ML-r²SCAN predicts that ScZr2Mn intermetallic in I4/mmm has a plasma frequency of 2.87 eV.

ML-r2SCAN+rVV10 with HSE06 band edges gives the Cu_Ge defect in Ge3As2Se3 in Cm (under the most favorable growth conditions for the defect) (remark: further charges may be stable) a formation energy with the Fermi level at midgap of 0.90 eV.

ML-r²SCAN gives the neutral V_Co defect in cobalt phosphide CoP2 in P43212 (Co-rich) a formation enthalpy of 3.45 eV.

ML-r²SCAN gives a (44-1) slab of calcium thorium silicide CaThSi2 in C2/c a WF of 3.23 eV.

ML-r²SCAN predicts that the scandium cobalt arsenide Sc2CoAs in Pmmn has a plasma frequency of 1.61 eV.

ML-r²SCAN predicts that Sc15AlSn4 intermetallic in P4/mmm has a plasma frequency of 2.58 eV.

ML-r²SCAN predicts that Y2IrCuC in P4/mmm has a plasma frequency of 4.11 eV.

ML-r²SCAN gives In8CuNi3 intermetallic in I4/m a bulk elastic modulus of 81 GPa.

ML-r²SCAN gives Ni6Sn2C in Fm-3m an estimated band gap of 0.00 eV.

ML-r2SCAN+rVV10 gives BiAsS3 in Pnma (temperature: 300) a lattice contribution to the thermal conductivity at 300 K (directional average, single isotope per element, r2SCAN + BTE) of 1.21 W m⁻¹ K⁻¹.

ML-r²SCAN gives an YTe contact on AlGaN2(0001) an interface energy per unit area of 0.47 J m-2.

ML-r2SCAN on a learned potential's paths gives O vacancy diffusion in palladium zirconium oxide PdZr3O8 in P-1 (ion charge: -2, path: the easiest) a migration energy of 1.02 eV.

ML-r2SCAN+rVV10 predicts that SbSrO2F(103) surface in P4mm has a specific surface energy of 0.52 J m-2.

ML-RPBE gives a (101) slab of calcium rhenium germanide CaRe2Ge2 in I4/mmm a CO adsorption energy (RPBE) of -2.13 eV.

ML-HSE predicts that the calcium zinc oxide CaZn3O4 in Cmc21 has an estimated band gap of 3.10 eV.

ML-r2SCAN+rVV10 gives Fm-3m Au(111) on R-3m SnSb2Te4(0001) (remark: this method failed a lab check) an interface separation energy of 0.77 J m-2.

ML-r²SCAN gives Fe2Al2Si3 in P63/mmc a bulk resistivity at room temperature of 34.5 μΩ-cm.

ML-r2SCAN+rVV10 predicts that the neutral V_Se defect in silver zinc aluminum selenide AgZn2AlSe4 in I-42m (Se-rich) has a formation enthalpy of 3.15 eV.

ML-r2SCAN+rVV10 predicts that ErNaSi2O6 in Pmn21 has a bulk elastic modulus of 112 GPa.

ML-r²SCAN predicts that a Hf3Pt/ZrO2 gate stack (remark: a learned potential made the glass; this method failed a lab check) has an EWF of 3.67 eV.

ML-r2SCAN with HSE06 band edges gives the N_O defect in tilasite (CaMgAsO4F) (remark: further charges may be stable) an E(−1/0) - E_VBM of 2.95 eV.

ML-r²SCAN predicts that a (110) slab of copper titanium oxide Cu2Ti2O5 in C2/c has an E_vac − E_VBM of 5.59 eV.

ML-r2SCAN+rVV10 with HSE06 band edges gives a film of ScNbO4(010) (P2/c) on Rb2PtC2(11-20) (P-3m1) a valence band discontinuity ΔEv (positive if higher in the film) of -3.75 eV.

ML-r2SCAN+U+rVV10 predicts that the cadmium tin fluoride CdSnF4 in C2 has a conduction-band effective mass of 0.87 m_0.

ML-r2SCAN+rVV10 with HSE06 band edges predicts that the Sc2Si2O7(110)/Fe(110) interface has an n-SBH of 1.82 eV.

ML-r²SCAN predicts that amorphous Co88B5Zr7 (remark: a learned potential made the glass; the modulus is about 15% above a fully relaxed glass's) has a Young's modulus (Y) of 151 GPa.

ML-r2SCAN+rVV10 with HSE06 band edges predicts that the corundum-type In2O3(0001)/Ir(001) interface has an n-SBH of -0.13 eV.

ML-HSE06 + SOC predicts that In0.625Ga0.375As/In0.25Al0.75As0.1875Sb0.8125 on GaSb(001) (remark: this method failed a lab check) has a conduction band discontinuity ΔEc (positive if higher in the second layer) of 1.37 eV.

ML-HSE gives Eu4OI6(11-20) surface in P63mc (from the bulk band edges) an E_vac − E_VBM of 4.84 eV.

ML-r2SCAN+rVV10 gives melt-quenched amorphous 71HfO2–20.6La2O3–8.4Al2O3 (mol%) (remark: a learned potential made the glass) a Young's modulus (Y) of 116 GPa.

ML-r2SCAN with HSE06 band edges gives O vacancy in Cd2Bi2O5 in P21/m (in the growth that favours it most) (remark: further charges may be stable) a formation energy with the Fermi level at midgap of 0.46 eV.

ML-r2SCAN with HSE06 band edges predicts that Er5Si3 on β-Ga2O3(100) (remark: this method failed a lab check; 4f levels left out) has an n-SBH of 0.02 eV.